Estimated by a model fitted to DFT

| Formula | Space group | Case | Method | Remark | Result |
|---|---|---|---|---|---|
| InGaZnO4 | P2/m | Sb in place of one Ga atom beside a Ga_In substitution, an ordered alloy | ML-estimated HSE06 | - | binding energy (positive if they attract) (Fermi level at the conduction band's bottom) 0.04 eV |
| diamond-cubic Ge | - | H_i-Li_i pair | surrogate HSE06 | - | Fermi-level-dependent binding energy at mid-gap 0.77 eV |
| alpha-quartz SiO2 | P3221 | C_O substitutional defect directly beside Te on the O sublattice | ML-predicted HSE06 | - | binding energy (positive if they attract) (C_O(+2) + Te_O(+1) → C_O–Te_O(+3)) 1.13 eV |
| zinc-blende ZnSe | - | La_Zn-Co_i pair | ML-predicted HSE06 | - | binding energy associated with La_Zn(+1) + Co_i(+1) → La_Zn–Co_i(+2) -0.26 eV |
| TiO2 | P42/mnm | P interstitial in charge state +3, rutile | ML-predicted r2SCAN | - | migration barrier 1.38 eV |
| Ni | Fm-3m | Lu_Ni with a neighbouring V_Ni, fcc | surrogate r2SCAN | - | migration barrier 1.51 eV |
| monoclinic HfO2 | P21/c | single Mn atom replacing Hf and one Y atom in place of a host Hf atom side by side | ML-predicted HSE06 | shallow levels aren't counted | +1/0 charge-state transition energy above the VBM 0.72 eV |
| ZnO | P63mc | Nb(i) [+5], wurtzite | ML-estimated r2SCAN | - | migration barrier 1.69 eV |
| 2H-MoS2 | - | Ta_Mo-Y_Mo pair | surrogate HSE06 | - | Fermi-level-dependent binding energy at the conduction band's bottom -0.87 eV |
| monoclinic ZrO2 | - | Ti interstitial in the 0 charge state | surrogate r2SCAN | - | migration barrier 2.44 eV |
| Sc2O3 | Ia-3 | S migration by the interstitial mechanism, bixbyite, charge +2 | ML-predicted r2SCAN | - | migration barrier 1.55 eV |
| β-Ga2O3 | - | nearest-neighbour configuration of a single Be atom replacing Ga and Te substituting for O | ML-estimated HSE06 | - | binding energy (positive if they attract) (Be_Ga(-1) + Te_O(+2) → Be_Ga–Te_O(+1)) 2 eV |